Machine-learning estimates, not calculations

[ML-estimated HSE06] alpha-gallium(III) nitride, nickel interstitial defect next to hafnium incorporated on the gallium sublattice: pairing energy (isolated defects minus complex) for neutral pair from neutral constituents = 0.15 eV
[ML-HSE06] monoclinic ZrO2 (P21/c), B on Zr's site next to Mg on Zr's site: pairing energy (isolated defects minus complex) for (B_Zr–Mg_Zr)⁰ formed from B_Zr⁰ + Mg_Zr⁰ = 1.28 eV
[ML-predicted HSE06] hexagonal lanthana (P-3m1, no. 164), sodium interstitial defect next to a beryllium interstitial defect: pairing energy (isolated defects minus complex) for (Be_i–Na_i)⁻¹ formed from Be_i⁰ + Na_i⁻¹ = 0.24 eV
[ML-estimated r2SCAN] 4H-silicon carbide, vacancy-assisted diffusion of substitutional calcium on carbon sites, neutral: migration barrier = 4.25 eV
[ML-predicted HSE06] monoclinic gallium(III) oxide, nitrogen incorporated on the oxygen sublattice next to arsenic incorporated on the oxygen sublattice (remark: shallow levels aren't counted): E(+1/0) - E_VBM = 2.35 eV
[ML-predicted HSE06] α-Al2O3 (R-3c), Li on Al's site next to Ti on Al's site (remark: shallow levels aren't counted): E(+1/0) - E_VBM = 0.82 eV
[ML-HSE06] orthorhombic hafnia (HfO2) (Pca2_1, no. 29), hydrogen interstitial defect next to zirconium incorporated on the hafnium sublattice: pairing energy (isolated defects minus complex) for (Zr_Hf–H_i)⁺¹ formed from Zr_Hf⁰ + H_i⁺¹ = -0.02 eV
[ML-HSE06] tetragonal SrTiO3 (I4/mcm), Sn on Sr's site next to Zr on Sr's site: pairing energy (isolated defects minus complex) for EF = Ev + Eg/2 = 0.1 eV
[estimated HSE06] diamond cubic silicon, substitutional indium next to substitutional silver (remark: shallow levels aren't counted): E(+1/0) - E_VBM = 0.17 eV
[estimated r2SCAN] diamond-cubic carbon, vacancy-assisted diffusion of substitutional hydrogen on carbon sites, +1 charge state: migration barrier = 3.78 eV
[surrogate r2SCAN] bulk 2H-tungsten disulphide, Cr_i diffusion, +3 charge state: migration barrier = 1.28 eV
[estimated HSE06] zinc-blende AlAs (F-43m), B on Al's site next to interstitial Co: pairing energy (isolated defects minus complex) for (B_Al–Co_i)⁰ formed from B_Al⁰ + Co_i⁰ = 0.25 eV
[estimated HSE06] HfZrO4 (Pc), P on Hf's site next to Zr on Hf's site, an ordered alloy: pairing energy (isolated defects minus complex) for (P_Hf–Zr_Hf)⁺¹ formed from P_Hf⁺¹ + Zr_Hf⁰ = 0.14 eV
[surrogate HSE06] diamond-cubic germanium, substitutional sodium next to substitutional boron: pairing energy (isolated defects minus complex) for n-type limit, EF = Ec = -0.26 eV
[ML-estimated r2SCAN] cuprite copper(I) oxide, As_i diffusion, +1 charge state: migration barrier = 0.58 eV
[surrogate HSE06] beta-silicon nitride (P6_3/m, no. 176), iron incorporated on the silicon sublattice next to arsenic incorporated on the silicon sublattice: pairing energy (isolated defects minus complex) for (As_Si–Fe_Si)⁻³ formed from As_Si⁻¹ + Fe_Si⁻² = -0.56 eV